Every entry in this file is a machine-learned estimate of what the listed functional would return, not a calculated or measured result. Some random noise has been added.

With exchange and correlation described by surrogate HSE06, the pair dissociation energy (energy needed to split the neutral pair into isolated neutral defects) for In on a host lattice site and an extra Pd atom between lattice sites in adjacent positions in the silicon lattice is 1.5 eV.
The surrogate r2SCAN segregation energy (dopant energy at the best interface site minus that inside the semiconductor) for substitutional Ga on the Si site located at the SiGe3(001)/amorphous Dy0.6Hf0.4O1.7 boundary (remark: an idealized interface; a learned potential made the glass) is about 0.1 eV.
If you need the association energy (energy released on pairing, with all species neutral) for B at a site normally held by Si as a nearest neighbour of one Br atom in place of a host O atom in zircon, ZrSiO4, surrogate HSE06 gives about 6.33 eV.
For a system consisting of a defect pair in SiGe with one Be atom in place of a host Ge atom next to one Pt atom in place of a host Ge atom, the surrogate HSE06 pairing energy (isolated neutral defects minus neutral pair, positive if bound) is -0.1 eV.
With the surrogate r2SCAN+rVV10 functional, the interfacial work of separation for an interface holding 1.9 atoms/nm² of Si between CuPd(110) and SiO2(111) (α-cristobalite structure) (remark: this method failed a lab check: a work of adhesion's change between two substrates) works out to 0.64 J/m2.
Q: What is the surrogate r2SCAN dopant segregation energy for a substitutional S atom at an interface site in the ScGa3/Si(110) stack (remark: an idealized interface)? A: -2.27 eV.
The surrogate r2SCAN number for the segregation energy (negative when the best interface site is more stable than a site inside the semiconductor) of a single vanadium interstitial at the buried interface of PdH-covered Si(111) (remark: an idealized interface) is -2.65 eV.
The neutral binding energy (referenced to the two isolated neutral defects, positive if pairing is favoured) that surrogate HSE06 assigns to an interstitial Mn atom and the F-on-O substitution on neighbouring sites in bixbyite Y2O3 is 0.3 eV.
Surrogate HSE06 | an interstitial Nb atom and an interstitial W atom in adjacent positions in the 4H-SiC lattice | binding energy (neutral pair relative to its separate neutral parts, positive if bound) | 3.3 eV
Using surrogate r2SCAN+rVV10, we find that the relaxed adhesion energy (work per area to split the interface, minimized over which surface keeps the impurity) for the In(101)/B-ended TaB2(0001) (aluminium diboride structure) junction incorporating an amount of Mn equivalent to 0.88 ML (remark: this method has passed no lab check, and failed one on pairs that react) is about 3.0 J/m².
